crystal & symmetry & functional & result \\
\hline
PrSc3(BO3)4 & C2/c & ML-HSE06 & optical dielectric constant 3.33 \\
Zn$_{2}$Sr$_{2}$BrF$_{7}$ & P2$_{1}$/m, No. 11 & ML-HSE06 & optical dielectric constant 2.45 \\
Ca4ZrTi3Si4O20 & P-1 & ML-PBE0 & optical dielectric constant 3.58 \\
Sc$_{2}$LaSbTe$_{2}$Se$_{2}$ & C2/m, No. 12 & ML-HSE06 & optical dielectric constant 11.1 \\
Be$_{4}$ZnPoTe$_{4}$ & R3m, No. 160 & ML-HSE06 & optical dielectric constant 7.36 \\
Rb$_{2}$MgC$_{2}$O$_{6}$ & R3, No. 146 & ML-r2SCAN & optical dielectric constant 2.45 \\
WHgYNaO$_{6}$ & P2$_{1}$, No. 4 & ML-HSE06, on the structure from r²SCAN+U & optical dielectric constant 4.20 \\
TiHo$_{2}$O$_{4}$S & R32, No. 155 & ML-HSE06 & optical dielectric constant 4.99 \\
BeSiAs$_{2}$ & I-42d, No. 122 & ML-r²SCANh & optical dielectric constant 9.1 \\
PtMn$_{2}$Ba$_{4}$O$_{10}$ & P31m, No. 157 & ML-HSE06 & optical dielectric constant 4.50 \\
In$_{2}$AuCuSe$_{4}$ & Fmm2, No. 42 & ML-HSE06 & optical dielectric constant 7.71 \\
Sc$_{6}$Lu$_{3}$Gd$_{5}$Ba$_{6}$O$_{27}$ & P2$_{1}$2$_{1}$2, No. 18 & ML-HSE06 & optical dielectric constant 3.97 \\
GdMgHO$_{2}$ & P3$_{1}$, No. 144 & ML-r2SCAN & r2SCAN high-frequency relative permittivity 4.08 \\
InH$_{4}$N$_{7}$ & Pmn2$_{1}$, No. 31 & ML-r2SCAN & optical dielectric constant 3.03 \\
Ca2HfSiO6 & P21/c & ML-r2SCAN & r2SCAN high-frequency relative permittivity 3.87 \\
CdC$_{5}$N$_{4}$H$_{5}$Cl$_{3}$ & P2$_{1}$/c, No. 14 & ML-r2SCAN & r2SCAN high-frequency relative permittivity 3.00 \\
ordered Zn$_{4.5}$Hg$_{0.5}$As$_{4}$ & P-3m1, No. 164 & ML-r2SCAN & r2SCAN high-frequency relative permittivity 16.9 \\
ZnAl2SiN4 & Pmn21 & ML-HSE06 & optical dielectric constant 4.34 \\
C$_{30}$H$_{34}$ & P-1, No. 2 & ML-r2SCAN & optical dielectric constant 2.90 \\
Ca$_{3}$Ge$_{2}$O$_{7}$ & Pbcn, No. 60 & ML-r2SCAN & optical dielectric constant 3.25 \\
MgTiGa2O6 & Cc & ML-r²SCAN+U and HSE06 & optical dielectric constant 3.89 \\
PbMoTeO6 & P312 & ML-r²SCAN and HSE06 & optical dielectric constant 4.86 \\
Ge2PdO6 & C2/m & ML-HSE06 & optical dielectric constant 4.92 \\
Sn$_{2}$AgV$_{2}$LiO$_{10}$ & P-1, No. 2 & ML-r²SCAN+U and HSE06 & optical dielectric constant 3.80 \\
SnPt$_{9}$O$_{20}$ & C2/m, No. 12 & ML-r2SCAN & optical dielectric constant 7.11 \\
V$_{2}$ZrSrO$_{8}$ & P-3m1, No. 164 & ML-r²SCANh & optical dielectric constant 3.49 \\
RhLaCa$_{3}$O$_{6}$ & R-3c, No. 167 & ML-HSE06 & optical dielectric constant 4.26 \\
TaHfScO$_{6}$ & P4$_{2}$nm, No. 102 & ML-HSE06 & optical dielectric constant 4.31 \\
Ca2GaAlO5 & Ima2 & ML-r2SCAN & optical dielectric constant 3.40 \\
InHgPS & R3m, No. 160 & ML-HSE06 & optical dielectric constant 8.7 \\
MoK$_{6}$P$_{4}$ & P-1, No. 2 & ML-r2SCAN & r2SCAN high-frequency relative permittivity 5.53 \\
RaCd2Te8Se & C2 & ML-r2SCAN & r2SCAN high-frequency relative permittivity 12.9 \\